Predictions of a model fitted to DFT for materials that may not exist.

ML-DFT-r2SCAN run on Cl₃ScP₂O₈ (Fmmm) finished: density-of-states mass m_d* for holes = 6.0 mₑ